These calculated values have been blurred a little, so none is exact

The barium–carbon complex (Ba_{Hf}–C_{O}) in baddeleyite-type HfO₂ was studied in approximate HSE06 hybrid DFT (remark: the host may rearrange around Ba_Hf–C_O(+6); Ba_Hf–C_O(+6) may not be converged; the host may rearrange around Ba_Hf(0); the host may rearrange around C_O(+6); C_O(+6) may not be converged), where its association energy (Ba_{Hf}× + C_{O}•••••• -> (Ba_{Hf}-C_{O})••••••, positive means attraction) equals 1.56 eV.

Within approximate HSE06 hybrid DFT, the tin–vacancy complex (Sn_{In}–V_{In}) in ZB InP (remark: Sn_In–v_In can rearrange into a lower defect; v_In can rearrange into a lower defect) is found to have an association energy (Sn_{In}• + V_{In}′′′ -> (Sn_{In}-V_{In})′′, positive means attraction) of 0.48 eV.

Within approximate HSE06 hybrid DFT, the fluorine–hafnium complex (F_{O}–Hf_{In}) in bixbyite In₂O₃ in Ia3̄, No. 206 is found to have an association energy (Fermi energy at mid-gap, positive means attraction) of -0.1 eV.

The yttrium–vacancy complex (Y_{Al}–V_{Al}) in alpha-Al₂O₃ in R3̄c, No. 167 was studied in approximate HSE06 hybrid DFT (remark: Y_Al–v_Al can rearrange into a lower defect; v_Al can rearrange into a lower defect), where its association energy (Y_{Al}× + V_{Al}′ -> (Y_{Al}-V_{Al})′, positive means attraction) equals 1.33 eV.

Within approximate HSE06 hybrid DFT, the hafnium–magnesium complex (Hf_{Al}–Mg_{Al}) in rhombohedral LaAlO₃ is found to have an association energy (Hf_{Al}• + Mg_{Al}• -> (Hf_{Al}-Mg_{Al})••, positive means attraction) of -0.03 eV.

Interstitial gold (Auᵢ) diffusion in tetragonal GeO₂ in P4₂/mnm, No. 136 (rutile, +1 charge state) was studied in approximate HSE06 hybrid DFT, where its barrier to migration in the [0 0 1] direction equals 0.4 eV.

Within approximate HSE06 hybrid DFT, the vacancy–hydrogen complex (V_{S}–Hᵢ) in zinc blende ZnS in F4̄3m, No. 216 is found to have an E_CBM - E(1-/1+) of 0.33 eV.

The titanium–vacancy complex (Ti_{Ga}–V_{O}) in beta-Ga₂O₃ in C2/m, No. 12 was studied in approximate HSE06 hybrid DFT, where its E(1+/3+) - E_VBM equals 2.01 eV.

Within approximate r2SCAN meta-GGA, interstitial titanium (Tiᵢ) diffusion in cubic Cu₂O (copper oxide) in Pn3̄m, No. 224 (cuprite, +2 charge state) (remark: At the lowest form or the saddle a carrier is only weakly bound, and spreads over much of the supercell; The lowest form's or the saddle's largest moves, in the smaller cell and then in HSE06, add up to over 0.8 Å, so HSE06's value is less sure; At the highest saddle the closed shell isn't the lowest electronic state) is found to have a migration barrier in all three dimensions of 0.67 eV.

Within approximate HSE06 hybrid DFT, C migration by the vacancy mechanism in TiO2 in I41/amd (anatase, on O's site, paired with a vacancy of O, charge 0) is found to have a barrier to migration in the [0 1 0] direction of 1.85 eV.

The nitrogen–silicon complex (N_{O}–Si_{Hf}) in zircon-type HfSiO₄ was studied in approximate HSE06 hybrid DFT (remark: N_O–Si_Hf(+5) may not be converged; N_O(+5) may not be converged; the host may rearrange around N_O(+5)), where its association energy (N_{O}••••• + Si_{Hf}× -> (N_{O}-Si_{Hf})•••••, positive means attraction) equals 2.99 eV.

Mn migration by the interstitial mechanism in BAs in F-43m (zinc-blende, charge 0, unpaired electrons: 3) was studied in approximate r2SCAN meta-GGA, where its migration barrier in all three dimensions equals 1.66 eV.

Within approximate HSE06 hybrid DFT, the chlorine–phosphorus complex (Cl_{C}–P_{C}) in 4H-SiC in P6₃mc, No. 186 (remark: Cl_C–P_C(+4) may not be converged) is found to have an association energy (Cl_{C}••• + P_{C}• -> (Cl_{C}-P_{C})••••, positive means attraction) of -1.22 eV.

Within approximate r2SCAN meta-GGA, migration of the Sn_{Si}–V_{Si} pair in cubic Si in Fd3̄m, No. 227 (diamond-cubic, -1 charge state, unpaired electrons: 1) is found to have a migration barrier in all three dimensions of 1.42 eV.

S migration by the vacancy mechanism in MgO in Fm-3m (rock-salt, on O's site, paired with a vacancy of O, charge 0) was studied in approximate r2SCAN meta-GGA, where its migration barrier in all three dimensions equals 4.67 eV.

Within approximate HSE06 hybrid DFT, the carbon–phosphorus complex (C_{Ga}–P_{N}) in α-GaN (remark: C_Ga–P_N(+1) can rearrange into a lower defect; C_Ga–P_N can rearrange into a lower defect) is found to have an association energy (neutral defects, positive means attraction) of 1.61 eV.

A vacancy of As next to a vacancy of Ga in zinc-blende GaAs in F-43m was studied in approximate HSE06 hybrid DFT, where its E(2-/0) - E_VBM equals 0.85 eV.

The zirconium–hydrogen complex (Zr_{Y}–Hᵢ) in C-type Y₂O₃ was studied in approximate HSE06 hybrid DFT, where its association energy (Zr_{Y}• + Hᵢ• -> (Zr_{Y}-Hᵢ)••, positive means attraction) equals 0.11 eV.

Within approximate HSE06 hybrid DFT, Mg on Al's site next to Zn on Al's site in wurtzite AlN in P63mc is found to have an association energy (Mg_{Al}′ + Zn_{Al}′ -> (Mg_{Al}-Zn_{Al})′′, positive means attraction) of -0.64 eV.

Within approximate HSE06 hybrid DFT, the arsenic–vacancy complex (As_{Si}–V_{O}) in α-quartz SiO₂ is found to have an association energy (As_{Si}′ + V_{O}× -> (As_{Si}-V_{O})′, positive means attraction) of 0.67 eV.

Within approximate r2SCAN meta-GGA, Mg migration by the interstitial mechanism in Sc2O3 in Ia-3 (bixbyite, charge +2) (remark: 1 of the search's elastic bands or relaxations gave no result, which could hide a lower path) is found to have a migration barrier in all three dimensions of 1.47 eV.

Within approximate HSE06 hybrid DFT, the carbon–carbon complex (C_{S}–C_{S}) in 2H-WS₂ in P6₃/mmc, No. 194 is found to have an association energy (C_{S}′ + C_{S}× -> (C_{S}-C_{S})′, positive means attraction) of 0.76 eV.

Within approximate HSE06 hybrid DFT, a vacancy of Al next to interstitial H in zinc-blende AlAs in F-43m (remark: v_Al–H_i can rearrange into a lower defect; v_Al can rearrange into a lower defect) is found to have an association energy (neutral defects, positive means attraction) of 3 eV.

The aluminum–nitrogen complex (Al_{Ga}–N_{O}) in monoclinic InGaZnO₄ (indium gallium zinc oxide) in P2/m, No. 10 (ordered alloy) was studied in approximate HSE06 hybrid DFT (remark: Al_Ga–N_O(+4) has rearranged away from the named sites; Al_Ga–N_O(+4) may not be converged), where its E_CBM - E(2+/4+) equals 1.84 eV.

Within approximate HSE06 hybrid DFT, a selenium–zinc divacancy (V_{Se}–V_{Zn}) in zinc blende ZnSe (remark: the host may rearrange around v_Se–v_Zn(+2)) is found to have an E(1+/2+) - E_VBM of -0.23 eV.

The beryllium–magnesium complex (Be_{B}–Mg_{B}) in cubic BN in F4̄3m, No. 216 was studied in approximate HSE06 hybrid DFT, where its association energy (Be_{B}′ + Mg_{B}• -> (Be_{B}-Mg_{B})×, positive means attraction) equals 0.85 eV.

Fe migration by the interstitial mechanism in HfZrO4 in Pc (ordered ferroelectric, charge +3, unpaired electrons: 1) was studied in approximate HSE06 hybrid DFT (remark: If the spin changes on the way, to 3 unpaired electrons, the barrier in r2SCAN in the smaller cell could be as low as 2.37 eV; If the spin changes on the way, to 5 unpaired electrons, the barrier in r2SCAN could be as low as 2.23 eV; If the spin changes on the way, to 5 unpaired electrons, the barrier in HSE06 could be as low as 2.06 eV), where its barrier to migration in the [1 0 0] direction equals 3.13 eV.

Within approximate HSE06 hybrid DFT, the lanthanum–magnesium complex (La_{Sr}–Mg_{Ti}) in tetragonal SrTiO₃ (remark: sensitive to the host's soft mode; the perfect host can distort, which the reference lacks; the host may rearrange around La_Sr–Mg_Ti(+1); the host may rearrange around Mg_Ti(0)) is found to have an association energy (La_{Sr}• + Mg_{Ti}× -> (La_{Sr}-Mg_{Ti})•, positive means attraction) of -0.11 eV.

The carbon–vacancy complex (C_{Si}–V_{Si}) in β-Si₃N₄ in P6₃/m, No. 176 was studied in approximate HSE06 hybrid DFT (remark: the host may rearrange around C_Si–v_Si(-2); C_Si–v_Si can rearrange into a lower defect; v_Si can rearrange into a lower defect), where its association energy (C_{Si}× + V_{Si}′′ -> (C_{Si}-V_{Si})′′, positive means attraction) equals 1.55 eV.

Within approximate HSE06 hybrid DFT, the hafnium–vacancy complex (Hf_{Zr}–V_{O}) in monoclinic ZrO₂ (remark: at or just beyond a band edge in HSE06) is found to have an E(2-/1-) - E_VBM of 5.68 eV.

Within approximate HSE06 hybrid DFT, interstitial argon (Arᵢ) diffusion in trigonal La₂O₃ (lanthanum oxide) in P3̄m1, No. 164 (hexagonal, neutral) is found to have a barrier to migration along the (0 0 1) plane of 0.26 eV.

Within approximate HSE06 hybrid DFT, the aluminum–sulfur complex (Al_{Ge}–S_{Ge}) in diamond-cubic Ge is found to have an E(1-/0) - E_VBM of 0.21 eV.